# Estimates from a network trained on simulations (not simulated directly)

At the ML-r2SCAN with hybrid band edges level, the Y0.7Pr0.3O1.5/4H-SiC interface (remark: a learned potential made the glass; this method failed a lab check; 4f levels left out) shows a conduction band discontinuity (Y0.7Pr0.3O1.5 minus 4H-SiC) of -0.14 eV. According to ML-r2SCAN with hybrid band edges, the TaO1.82N0.45/MoS2 monolayer interface (remark: a learned potential made the glass; this method failed a lab check) has a conduction band discontinuity (Ta1O1.82N0.45 minus MoS2) of 0.82 eV. At the ML-r2SCAN with hybrid band edges level, the Hf0.6Sc0.4O1.8/GaAs interface (remark: a learned potential made the glass; this method failed a lab check) shows a conduction band discontinuity (Hf0.6Sc0.4O1.8 minus GaAs) of 2.07 eV. At the ML-r2SCAN with hybrid band edges level, the Sc0.7Zr0.3ON0.43/GaN interface (remark: a learned potential made the glass; this method failed a lab check) shows a conduction band discontinuity (Sc0.7Zr0.3O1N0.43 minus GaN) of 0.96 eV. According to ML-r2SCAN with hybrid band edges, amorphous Pd0.5Nb0.5O1.37N0.59 on 4H-SiC (remark: a learned potential made the glass; this method failed a lab check) has a conduction band discontinuity (Pd0.5Nb0.5O1.37N0.59 minus 4H-SiC) of -0.58 eV. According to ML-r2SCAN with hybrid band edges, amorphous Zr0.6Sr0.4O1.6 on GaN (remark: a learned potential made the glass; this method failed a lab check) has a conduction band discontinuity (Zr0.6Sr0.4O1.6 minus GaN) of 1.77 eV. According to ML-r2SCAN with hybrid band edges, the La0.5Sc0.5O0.91N0.39/Ga2AsP interface (remark: a learned potential made the glass; this method failed a lab check) has a conduction band discontinuity (La0.5Sc0.5O0.91N0.39 minus Ga2AsP) of 0.94 eV. According to ML-r2SCAN with hybrid band edges, the Y0.7Si0.3O1.65/SiGe interface (remark: a learned potential made the glass; this method failed a lab check) has a conduction band discontinuity (Y0.7Si0.3O1.65 minus SiGe) of 2.45 eV. According to ML-r2SCAN with hybrid band edges, the Zr0.9Ga0.1O1.95/SiGe3 interface (remark: a learned potential made the glass; this method failed a lab check) has a conduction band discontinuity (Zr0.9Ga0.1O1.95 minus SiGe3) of 1.79 eV. According to ML-r2SCAN with hybrid band edges, amorphous Sc0.7Mg0.3O0.82N0.35 on Si (remark: a learned potential made the glass; this method failed a lab check) has a conduction band discontinuity (Sc0.7Mg0.3O0.82N0.35 minus Si) of 1.23 eV. At the ML-r2SCAN with hybrid band edges level, the Zr0.7Sc0.3O1.85/InGaAs2 interface (remark: a learned potential made the glass; this method failed a lab check) shows a conduction band discontinuity (Zr0.7Sc0.3O1.85 minus InGaAs2) of 2.46 eV. At the ML-r2SCAN with hybrid band edges level, the Ti0.7Ga0.3O1.85/GaN interface (remark: a learned potential made the glass; this method failed a lab check) shows a conduction band discontinuity (Ti0.7Ga0.3O1.85 minus GaN) of 0.92 eV. According to ML-r2SCAN with hybrid band edges, the SrO0.73N0.18/4H-SiC interface (remark: a learned potential made the glass; this method failed a lab check) has a conduction band discontinuity (Sr1O0.73N0.18 minus 4H-SiC) of -1.03 eV. According to ML-r2SCAN with hybrid band edges, the Ge0.5Sc0.5O1.5N0.17/InAs interface (remark: a learned potential made the glass; this method failed a lab check) has a conduction band discontinuity (Ge0.5Sc0.5O1.5N0.17 minus InAs) of 2.79 eV. According to ML-r2SCAN with hybrid band edges, the P0.8Hf0.2O2.4/GaSb interface (remark: a learned potential made the glass; this method failed a lab check) has a conduction band discontinuity (P0.8Hf0.2O2.4 minus GaSb) of 3.95 eV. At the ML-r2SCAN with hybrid band edges level, the Be0.9W0.1O1.1/GaN interface (remark: a learned potential made the glass; this method failed a lab check) shows a conduction band discontinuity (Be0.9W0.1O1.1 minus GaN) of 2.12 eV. At the ML-r2SCAN with hybrid band edges level, the Lu0.6Ta0.4O1.9/Ge interface (remark: a learned potential made the glass; this method failed a lab check) shows a conduction band discontinuity (Lu0.6Ta0.4O1.9 minus Ge) of 2.50 eV. At the ML-r2SCAN with hybrid band edges level, the Pr0.5Mg0.5O0.91N0.23/4H-SiC interface (remark: a learned potential made the glass; this method failed a lab check; 4f levels left out) shows a conduction band discontinuity (Pr0.5Mg0.5O0.91N0.23 minus 4H-SiC) of -0.35 eV. According to ML-r2SCAN with hybrid band edges, the La0.8Sm0.2O1.09N0.27/4H-SiC interface (remark: a learned potential made the glass; this method failed a lab check; 4f levels left out) has a conduction band discontinuity (La0.8Sm0.2O1.09N0.27 minus 4H-SiC) of -0.27 eV. According to ML-r2SCAN with hybrid band edges, amorphous Al0.8Si0.2O0.64N0.64 on 4H-SiC (remark: a learned potential made the glass; this method failed a lab check) has a conduction band discontinuity (Al0.8Si0.2O0.64N0.64 minus 4H-SiC) of 0.82 eV. At the ML-r2SCAN with hybrid band edges level, the AlLuO3/InAs interface (remark: a learned potential made the glass; this method failed a lab check) shows a conduction band discontinuity (AlLuO3 minus InAs) of 3.46 eV. According to ML-r2SCAN with hybrid band edges, the Zr0.6Tm0.4O1.8/GaN interface (remark: a learned potential made the glass; this method failed a lab check; 4f levels left out) has a conduction band discontinuity (Zr0.6Tm0.4O1.8 minus GaN) of 1.46 eV. According to ML-r2SCAN with hybrid band edges, after melting in r2SCAN, the HfxTi1−xO2 (x = 0.9)/Si interface (remark: this method failed a lab check) has a conduction band discontinuity (Hf0.9Ti0.1O2 minus Si) of 1.15 eV. At the ML-r2SCAN with hybrid band edges level, the Ba0.6Ti0.4O1.02N0.25/4H-SiC interface (remark: a learned potential made the glass; this method failed a lab check) shows a conduction band discontinuity (Ba0.6Ti0.4O1.02N0.25 minus 4H-SiC) of 0.16 eV. At the ML-r2SCAN with hybrid band edges level, the Y0.5Ge0.5O1.5La0.17/3C-SiC interface (remark: a learned potential made the glass; this method failed a lab check) shows a conduction band discontinuity (Y0.5Ge0.5O1.5La0.17 minus 3C-SiC) of 2.11 eV. According to ML-r2SCAN with hybrid band edges, the Ta0.9Y0.1Se2.4/3C-SiC interface (remark: a learned potential made the glass; this method failed a lab check) has a conduction band discontinuity (Ta0.9Y0.1Se2.4 minus 3C-SiC) of 1.17 eV. At the ML-r2SCAN with hybrid band edges level, the Sc0.8Mg0.2O1.4/GaN interface (remark: a learned potential made the glass; this method failed a lab check) shows a conduction band discontinuity (Sc0.8Mg0.2O1.4 minus GaN) of 1.70 eV. At the ML-r2SCAN with hybrid band edges level, the In2O3/InGaAs2 interface (remark: a learned potential made the glass; this method failed a lab check) shows a conduction band discontinuity (In2O3 minus InGaAs2) of -0.59 eV. At the ML-r2SCAN with hybrid band edges level, the CxSn1−xO2 (x = 0.7)/4H-SiC interface (remark: a learned potential made the glass; this method failed a lab check) shows a conduction band discontinuity (C0.7Sn0.3O2 minus 4H-SiC) of 0.54 eV. According to ML-r2SCAN with hybrid band edges, the Hf0.6P0.4O1.6N0.4/4H-SiC interface (remark: a learned potential made the glass; this method failed a lab check) has a conduction band discontinuity (Hf0.6P0.4O1.6N0.4 minus 4H-SiC) of 1.62 eV. According to ML-r2SCAN with hybrid band edges, the Sn0.6Be0.4O1.6/GaN interface (remark: a learned potential made the glass; this method failed a lab check) has a conduction band discontinuity (Sn0.6Be0.4O1.6 minus GaN) of -0.50 eV. According to ML-r2SCAN with hybrid band edges, the Ti0.8P0.2O2.1/GaN interface (remark: a learned potential made the glass; this method failed a lab check) has a conduction band discontinuity (Ti0.8P0.2O2.1 minus GaN) of 1.01 eV.